Rough figures, taken from calculations and perturbed at random

approximate hybrid DFT (HSE06) run on diamond cubic Si (Fd-3m), Ge on Si's site next to Sb on Si's site finished: E_bind ((Ge_Si-Sb_Si)^+ from Ge_Si^0 + Sb_Si^+, > 0 is attractive) = 0.07 eV
approximate hybrid DFT (HSE06) run on orthorhombic HfO2 (Pca2_1), Mg_Hf–H_i complex finished: E_bind ((Mg_Hf-H_i)^- from Mg_Hf^2- + H_i^+, > 0 is attractive) = 0.94 eV
approximate hybrid DFT (HSE06) run on quartz (O2Si) (P3_221), F_O–Ge_Si complex (remark: the host may rearrange around F_O(0)) finished: E_bind ((F_O-Ge_Si)^0 from F_O^0 + Ge_Si^0, > 0 is attractive) = 1.54 eV
approximate hybrid DFT (HSE06) run on α-Al2O3 (R-3c), Ca_Al–V_Al complex (remark: Ca_Al–v_Al(+1) can rearrange into a lower defect; a lower state of Ca_Al–v_Al(+1) may be missing; Ca_Al–v_Al can rearrange into a lower defect; the host may rearrange around v_Al(+1); v_Al can rearrange into a lower defect) finished: E_bind ((Ca_Al-V_Al)^+ from Ca_Al^0 + V_Al^+, > 0 is attractive) = 1.82 eV